Compound & Space group & Functional & Mean electron effective mass [m_e] \\
\hline
barium tin vanadium oxide (BaSnV$_{2}$O$_{8}$) & C2/m, no. 12 & ML-DFT (r2SCAN) & 3.1 \\
HfHo$_{4}$Se$_{4}$S$_{4}$ & P3m1, no. 156 & ML-DFT (r2SCAN) & 0.69 \\
SnB$_{2}$S$_{4}$ & I422, no. 97 & ML-r²SCAN, without spin-orbit coupling, over all directions & 0.71 \\
AuRb$_{5}$O$_{2}$Se & P4/mmm, no. 123 & ML-r²SCAN+rVV10 & 0.90 \\
Sr3SnTe4 & Pmn21 & ML-r²SCAN+rVV10 & 0.37 \\
LiBe6Al18TlO34 & Pnc2 & ML-DFT (r2SCAN) & 1.29 \\
Ga$_{2}$MgSiN$_{4}$ & R-3, no. 148 & ML-DFT (r2SCAN) & 0.29 \\
Rb$_{2}$IO$_{6}$ & Pnnm, no. 58 & ML-DFT (r2SCAN) & 6.8 \\
rubidium hydride & Fm-3m, no. 225 & ML-r²SCAN+rVV10 & 0.48 \\
Ba4MoN4 & P63 & ML-DFT (r2SCAN) & 1.76 \\
Al$_{4}$KO$_{2}$N$_{3}$ & P-4m2, no. 115 & ML-DFT (r2SCAN) & 0.46 \\
barium magnesium antimonide (BaMg$_{2}$Sb$_{2}$) & P-3m1, no. 164 & ML-HSE06 with spin-orbit coupling where it matters, over all directions & 0.35 \\
Ni$_{2}$FeBa$_{3}$AsO$_{12}$ & C2/m, no. 12 & ML-r²SCAN+U & 4.9 \\
POBrF & C2, no. 5 & ML-r²SCAN+U+rVV10 & 1.43 \\
barium strontium tantalum fluoride (BaSr$_{7}$Ta$_{8}$F$_{56}$) & P2$_{1}$/m, no. 11 & ML-DFT (r2SCAN) & 27.3 \\
strontium bismuth gallium sulfide (Sr$_{2}$BiGaS$_{5}$) & Cmc2$_{1}$, no. 36 & ML-r²SCAN+rVV10 & 0.42 \\
Ca2SnSiP4 & P4/mbm & ML-DFT (r2SCAN) & 0.35 \\
NaPu2F7 & R-3m & ML-DFT (r2SCAN) & 24.5 \\
Sr3Y2O6 & I4/mmm & ML-DFT (r2SCAN) & 0.64 \\
YTi2O5 & Cmcm & ML-r²SCAN+U & 3.0 \\
silver aluminum titanium oxide (AgAlTi$_{2}$O$_{6}$) & P-3m1, no. 164 & ML-DFT (r2SCAN) & 1.91 \\
Ra2GaMoO6 & Immm & ML-r²SCAN+U & 2.68 \\
Cu$_{2}$SiO$_{3}$ & P2$_{1}$2$_{1}$2$_{1}$, no. 19 & ML-r²SCAN, without spin-orbit coupling, over all directions & 0.89 \\
CaMg6NiO8 & P4/mmm & ML-r²SCAN+U & 5.7 \\
Sr4BiSbO & I4mm & ML-r²SCAN+rVV10 & 0.260 \\
SrCa$_{3}$Si$_{2}$O$_{8}$ & P-1, no. 2 & ML-DFT (r2SCAN) & 0.50 \\
C$_{10}$H$_{26}$IKN$_{2}$O$_{6}$ & P-1, no. 2 & ML-r²SCAN+rVV10 & 2.12 \\
Hf$_{2}$Ra$_{3}$B$_{6}$O$_{16}$ & P-1, no. 2 & ML-DFT (r2SCAN) & 1.24 \\
cesium copper palladium fluoride (Cs$_{2}$CuPdF$_{6}$) & I4/mmm, no. 139 & ML-DFT (r2SCAN) & 3.2 \\
NbCs$_{2}$I$_{4}$Cl$_{2}$ & I4/mmm, no. 139 & ML-r²SCAN+rVV10 & 2.50 \\
rubidium cesium tantalum oxide (RbCs$_{6}$TaO$_{6}$) & R-3m, no. 166 & ML-DFT (r2SCAN) & 0.50 \\
rubidium magnesium telluride (Rb$_{6}$MgTe$_{4}$) & P6$_{3}$mc, no. 186 & ML-r²SCAN+rVV10 & 0.30 \\